Machine-learning estimates, not calculations

## zinc-blende InP (F-43m), Mg on In's site next to interstitial N
ML-DFT-HSE06 results
binding energy Eb (Mg(In)[-] + N(i)[0] ⇌ (Mg(In)–N(i))[-], energy released on pairing): 0.4 eV

## wurtzite ZnO (P63mc), Cl on O's site next to interstitial Fe
ML-predicted DFT-HSE06 results
binding energy Eb (neutral defects, energy released on pairing): -0.14 eV

## α-quartz germania, C(O)-H(i) pair
estimated DFT-HSE06 results
binding energy Eb (EF = Ev + Eg/2, energy released on pairing): 1.18 eV

## C (Fd-3m), Bi on C's site next to S on C's site
estimated DFT-HSE06 results
binding energy Eb (Bi(C)[-] + S(C)[0] ⇌ (Bi(C)–S(C))[-], energy released on pairing): 2.45 eV

## monoclinic HfO2 (P21/c), Ta on Hf's site next to Te on O's site
estimated DFT-HSE06 results
binding energy Eb (Fermi level at the host's own trapped hole's level, energy released on pairing): -1.75 eV

## antiferrodistortive STO, Fe(Ti)-Sr(i) pair
ML-DFT-HSE06 results
binding energy Eb (n-type limit, EF = Ec, energy released on pairing): 0.6 eV

## quartz (silicon dioxide) (P3_221, trigonal), Al(Si)-Be(Si) pair
estimated DFT-HSE06 results
binding energy Eb (n-type limit, EF = Ec, energy released on pairing): -2.1 eV

## sapphire (aluminum oxide), As(O)-Ge(Al) pair
ML-estimated DFT-HSE06 results
binding energy Eb (As(O)[+] + Ge(Al)[+] ⇌ (As(O)–Ge(Al))[2+], energy released on pairing): 0.2 eV

## wurtzite AlN (P63mc), O on N's site next to Sn on Al's site
ML-predicted DFT-HSE06 results
binding energy Eb (EF = Ev + Eg/2, energy released on pairing): -0.88 eV

## silicon (Si), substitutional As next to an interstitial vanadium atom
ML-DFT-HSE06 results
binding energy Eb (As(Si)[+] + vanadium(i)[+] ⇌ (As(Si)–vanadium(i))[2+], energy released on pairing): -0.27 eV

## IGZO (InGaZnO4) (P2/m, monoclinic), Mg(Ga)-Y(In) pair, modeled as an ordered alloy
ML-estimated DFT-HSE06 results
binding energy Eb (Mg(Ga)[-] + Y(In)[0] ⇌ (Mg(Ga)–Y(In))[-], energy released on pairing): 0.02 eV

## zinc-blende GaP (F-43m), Hf on Ga's site next to Mg on Ga's site
ML-DFT-HSE06 results
binding energy Eb (Hf(Ga)[+] + Mg(Ga)[-] ⇌ (Hf(Ga)–Mg(Ga))[0], energy released on pairing): 0.38 eV